an ML model of a learned potential gives amorphous Si19S81 a density of 1.80 g/cm³.